Estimated by a model fitted to DFT

Formula & Space group & Case & Theory & Result \\
\hline
h-BN & P63/mmc & complex of a single H interstitial and Ta at a site normally held by B at nearest-neighbour separation & ML-estimated HSE06 & binding energy associated with Ta_B(0) + H_i(-1) → Ta_B–H_i(-1) 1.41 eV \\
alpha-Ge & - & one O atom in an interstitial position next to a single Be atom replacing Ge & surrogate HSE06 & defect-pair binding energy for Be_Ge(-2) + O_i(0) + 2 h⁺ → Be_Ge–O_i(0) 0.5 eV \\
zinc-blende BAs & - & complex of Be substituting for B and substitutional I on the As sublattice & ML-estimated HSE06 & stabilization energy of the pair in Be_B(-1) + I_As(+2) → Be_B–I_As(+1) 1.43 eV \\
θ-Al2O3 & - & O_Al substitution next to the oxygen vacancy & surrogate HSE06 & neutral complex dissociation energy 3.19 eV \\
bulk 2H-WS2 & - & F at an interstitial site and interstitial Cr side by side & surrogate HSE06 & binding energy (positive if they attract) (Cr_i(+1) + F_i(-1) → Cr_i–F_i(0)) 0.61 eV \\
rutile GeO2 & P42/mnm & Li on Ge's site next to Te on O's site & ML-HSE06 & pair binding energy (Li_Ge(+1) + Te_O(+4) → Li_Ge–Te_O(+5)) 6.4 eV \\
β-Ga2O3 & - & complex of boron at a gallium site and a manganese interstitial & estimated HSE06 & binding energy (positive if they attract) (B_Ga(0) + Mn_i(+1) → B_Ga–Mn_i(+1)) 0.86 eV \\
hexagonal La2O3 & - & N_O-N_i pair & estimated HSE06 & binding energy of the neutral pair 1.33 eV \\
GaSb-I & - & Ba_Ga-Si_Sb pair & ML-predicted HSE06 & association energy for Ba_Ga(-1) + Si_Sb(-1) → Ba_Ga–Si_Sb(-2) -0.05 eV \\
hafnon, HfSiO4 & - & Mn_Hf-Na_Si complex & estimated HSE06 & pair binding energy for a Fermi level at the conduction band's bottom -2.08 eV \\
bulk 2H-MoS2 & - & K on the Mo sublattice adjacent to one Se atom in place of a host S atom & ML-HSE06 & energy lowering upon pairing, K_Mo(-1) + Se_S(0) → K_Mo–Se_S(-1) 0.19 eV \\
wurtzite GaN & P63mc & strontium in place of one gallium atom next to a gallium atom at an interstitial site & ML-HSE06 & binding energy (positive if they attract) (Fermi level at the conduction band's bottom) 0.98 eV \\
α-quartz SiO2 & - & V_O-K_i complex & ML-estimated HSE06 & stabilization energy of the pair in v_O(+2) + K_i(+1) → v_O–K_i(+3) -1.18 eV \\
anatase TiO2 & - & Ag in place of one Ti atom paired with substitutional Zn on the Ti sublattice & ML-predicted HSE06 & binding energy of the pair in charge state -2 0.48 eV \\
Si2N2O & Cmc21 & F atom occupying an O site paired with a Mg_Si substitution & surrogate HSE06 & energy lowering upon pairing, F_O(+1) + Mg_Si(-1) → F_O–Mg_Si(0) 2.23 eV \\
wurtzite BeO & - & gallium on the beryllium site paired with silicon substituting for beryllium & ML-estimated HSE06 & binding energy (positive if they attract) (between neutral defects) 0.98 eV \\